Estimates for ideal, clean interfaces

ML-r2SCAN+rVV10 run on film of Cu(100) on La2SiO5(10-1) (remark: this method failed a lab check: work of separation) finished: work per unit area to separate the interface into two free surfaces = 0.95 J m⁻²
ML-r2SCAN+rVV10 run on film of YPd3(111) on Au(111) finished: work per unit area to separate the interface into two free surfaces = 3.04 J m⁻²